Values estimated by a neural network (not first-principles results)

Within ML-HSE06 with spin–orbit coupling, the ZnS/Al0.75Ga0.25As0.1875Sb0.8125 heterojunction on a (001) InP substrate (remark: this method failed a lab check) is found to have an electron barrier from ZnS into Al0.75Ga0.25As0.1875Sb0.8125 of 0.5 eV. Within ML-r²SCAN+rVV10, Bi2Se3 monolayer supported on TiSe2 is found to have an unrelaxed work of separation W_sep of 0.2 J m⁻². amorphous Ge0.11Si0.02Se0.87 was studied in ML-r²SCAN+D3 (remark: a learned potential made the glass), where its ΔE_f equals 0.0 eV/atom. Within ML-DFT (r2SCAN), a neutral tin vacancy defect in La6SnBi (P4/mmm) (Sn-rich chemical potentials) is found to have a defect formation enthalpy ΔH_f of 3.6 eV. Ni3HgCd2 (I41/amd) was studied in ML-r²SCAN, quasi-harmonic to first order, where its mean linear thermal expansion coefficient at room temperature from r2SCAN equals 17 ×10⁻⁶ K⁻¹. β-Al0.75Ga1.25O3/β-Al1.5Ga0.5O3 on β-Al0.25Ga1.75O3(010) was studied in an ML model of a dielectric-dependent hybrid with spin–orbit coupling (remark: this method failed a lab check), where its hole barrier from β-Al0.75Ga1.25O3 into β-Al1.5Ga0.5O3 equals 0.2 eV. Within ML-DFT (r2SCAN), a largely disordered PdY electrode on Al2O3, interfacial oxygen 2 nm⁻² (remark: a learned potential made the glass; this method failed a lab check) is found to have an effective metal work function of 3.3 eV. The (001) surface of Li2GdGeN3 (C2/m) was studied in ML-r²SCAN+rVV10, where its surface energy equals 1.0 J m⁻². Within ML-r²SCAN+rVV10 with HSE06 band edges, a barium-on-silicon antisite defect in BaSiS3 (Pnma) (remark: further charges may be stable) is found to have a charge-state transition level (+1/0) referenced to the VBM of 0.8 eV. Within ML-r²SCAN+rVV10, MgHCl in bilayer form (remark: this method failed a lab check) is found to have an interlayer separation energy of 0.26 J m⁻². the (11-2) Zr3TiN surface (C2/m) was studied in ML-DFT (r2SCAN), where its workfunction equals 3.8 eV. amorphous Sb68Sr24La8 oxynitride with 22% N was studied in an ML model of a learned potential, where its mass density (ρ) equals 4.9 g/cm3. amorphous Zr0.65Te0.26Ti0.05Nb0.04O2.02 was studied in ML-r²SCAN with HSE06's shift (remark: a learned potential made the glass; this method failed a lab check), where its predicted optical gap E_opt from Tauc extrapolation equals 4.1 eV. a-Te-As-Ge-Si-Se (18 at.% As, 14 at.% Ge, 14 at.% Si and 8 at.% Se, balance Te) was studied in ML-r²SCAN+D3 (remark: a learned potential made the glass), where its ΔE_f equals 0.0 eV/atom. La2Pd2Pt4Si (I4/mmm) was studied in ML-DFT (r2SCAN), where its electrical resistivity at 300 K equals 31 μΩ cm. Within ML-r²SCAN+rVV10, amorphous Ge0.05As0.23Te0.54Se0.18 (remark: a learned potential made the glass) is found to have an energy of formation of 0.1 eV/atom.